Machine-learning estimates, not calculations

{"compound": "α-quartz SiO2", "system": "Si monovacancy with Fe occupying one Si site as its nearest neighbour", "method": "ML-estimated HSE06", "fixed-charge binding energy (q = -4) [eV]": -0.8}
{"compound": "α-Al2O3", "system": "nearest-neighbor pair of a V_O vacancy and Sn at an Al site", "method": "ML-HSE06", "binding energy for E_F pinned at the valence band's top [eV]": -0.83}
{"compound": "cubic diamond (C)", "system": "pair made of a substitutional vanadium impurity and a substitutional P impurity", "method": "ML-predicted HSE", "association energy (neutral defects, energy cost of separating the pair) [eV]": 1.61}
{"compound": "3C-SiC", "space_group": "F-43m", "system": "complex of B on the C site and Be substituting for Si", "method": "ML-predicted HSE06", "binding energy at E_F = the conduction band's bottom [eV]": -0.8}
{"compound": "m-HfO2", "system": "fluorine interstitial beside niobium substituting for hafnium", "method": "surrogate HSE06", "defect-pair binding energy for Nb_Hf(0) + F_i(-1) → Nb_Hf–F_i(-1) [eV]": 0.14}
{"compound": "Si-I", "system": "complex of a Sn atom occupying a Si site and a Be atom at an interstitial site", "method": "estimated HSE06", "binding energy of the pair in charge state +2 [eV]": 0.1}
{"compound": "diamond-cubic Ge", "space_group": "Fd-3m", "system": "interstitial C next to interstitial O", "method": "surrogate HSE06", "neutral binding energy [eV]": 1.26}